# ML estimates for real and hypothetical materials (not calculations)

ML-r²SCAN with HSE06 band edges gives a silicon vacancy defect (Vac_Si) in SrSiGe2O7 (space group P1, #1) (under the most favorable growth conditions for the defect) (remark: further charges may be stable) a formation energy with Fermi level in mid gap of 6.03 eV. ML-DFT (r2SCAN) predicts that Al2O3-HfO2-SiO2 glass (molar ratio 35.1:52.7:12.2) (remark: a learned potential made the glass) has a static dielectric constant of 12.0. ML-DFT (r2SCAN) gives the Si(110)/ZrNi2Ga interface an interface energy of 0.07 J/m². ML-DFT (r2SCAN) predicts that AgBi(SeO4)2 (space group I-4, #82) has a mean electron effective mass of 0.67 electron masses. ML-DFT (r2SCAN) predicts that Tb3V6SN2 (space group Pmmm) (remark: without LO-TO splitting) has a highest zone-center phonon frequency of 609 cm⁻¹. ML-hybrid DFT (HSE06) gives P vacancy in CaGe2P2 (space group P42mc) (remark: further charges may be stable) a transition level above valence band (+1/0) of 0.46 eV. ML-DFT (r2SCAN) predicts that TiHg8Se7S2 (space group P4/mmm, #123) has a bulk modulus of 51.2 GPa. ML-r²SCAN with HSE06's shift gives amorphous Al89Mg11 oxynitride with 6% N (remark: a learned potential made the glass; this method failed a lab check) an estimated Tauc gap of 5.06 eV. ML-r²SCAN+rVV10 predicts that Cmce LaOS(201) on R-3m AgInO2(01-12), fit 2 (remark: this method failed a lab check) has a work of separation of 1.09 J/m². ML-DFT-PBEsol predicts that the (103) facet of CaAu2Zn5 (space group Immm, #71) has a surface energy of 0.89 J/m². ML-r²SCAN+rVV10 gives Cs2Au2SeS (space group Amm2, #38) a formation energy of -0.85 eV per atom. ML-r²SCAN+rVV10 with HSE06 band edges gives NaYS2(0001) (R-3m) covered by NdMg2(111) (Fd-3m) (remark: this method failed a lab check; 4f levels left out) an electron barrier of 0.23 eV. ML-r²SCAN+rVV10 gives the (011) facet of Zr3PbC (space group Cmcm, #63) a work function of 3.66 eV. ML-DFT (r2SCAN) predicts that LuCo2 (space group P1, #1) has a resistivity at 300 K of 52 μΩ cm. ML-hybrid DFT (HSE06) gives the (001) facet of SnFCl (space group Pnma, #62) (from the bulk band edges) an ionization potential of 6.77 eV. ML-r²SCAN+rVV10 predicts that CdGa2Te4 (cadmium gallium telluride) (space group I-4, #82) has a static dielectric constant of 11.4. ML-DFT (r2SCAN) predicts that Ca3Fe3TaSi2O14 (space group P321, #150) has a static dielectric constant of 25.7. ML-DFT (r2SCAN) predicts that glassy Si<sub>0.73</sub>B<sub>0.18</sub>Ca<sub>0.09</sub>O<sub>1.416</sub>N<sub>0.27</sub> (remark: a learned potential made the glass) has a static dielectric constant of 5.16. ML-DFT (r2SCAN) predicts that Y8Sc23CrO48 (space group P2) has a bulk modulus of 172 GPa. ML-DFT (r2SCAN) gives Zr3MoN6 (space group Ibca) a shear modulus of 109 GPa. ML-DFT (r2SCAN) predicts that Cu6NbVSe8 (space group P-4m2) has an electronic permittivity of 7.33. ML-r²SCAN with HSE06's shift gives Ta2O5-BaO glass (molar ratio 80.2:19.8) (remark: a learned potential made the glass; this method failed a lab check) an estimated Tauc gap of 4.68 eV. ML-r²SCAN+rVV10 predicts that thortveitite-structured Sc2Si2O7(110) with an Ir(001) overlayer (remark: this method failed a lab check) has a work of separation of 1.25 J/m². ML-r²SCAN with HSE06's shift predicts that La0.74Ga0.26ON0.33 glass (remark: a learned potential made the glass; this method failed a lab check) has an estimated Tauc gap of 3.17 eV. ML-r²SCAN with HSE06 band edges predicts that substitutional lanthanum on the calcium site (La_Ca) in distorted perovskite calcium hafnium sulfide (under the most favorable growth conditions for the defect) (remark: further charges may be stable) has a formation energy with Fermi level in mid gap of -0.95 eV. ML-r²SCAN with hybrid band edges gives an a-Zn0.8Ta0.2O1.3/GaAs stack (remark: a learned potential made the glass; this method failed a lab check) an electron barrier of 0.33 eV. ML-DFT (r2SCAN) gives the (110) facet of Fe5Co3 (space group Im-3m, #229) an adsorption energy of O by r2SCAN of -1.05 eV. ML-hybrid DFT (HSE06) gives substitutional nitrogen on the oxygen site (N_O) in NaPO3 (sodium metaphosphate) (space group P-1, #2) (remark: further charges may be stable) a transition level above valence band (0/-1) of 2.48 eV. ML-DFT (r2SCAN) gives HVO3 (space group Aem2, #39) a static dielectric constant of 8.4. ML-DFT (r2SCAN) gives amorphous Si69Al31 oxynitride with 54% N (remark: a learned potential made the glass) a static dielectric constant of 7.7. ML-r²SCAN+rVV10 predicts that SnS2(0001) (P-3m1) grown on CuNbO3(021) (C2/m) (remark: this method failed a lab check) has a work of separation of 0.32 J/m². ML-r²SCAN+rVV10 predicts that Sc2Mn4Pd2C3 (space group Im-3m, #229) has a formation energy of -0.36 eV per atom.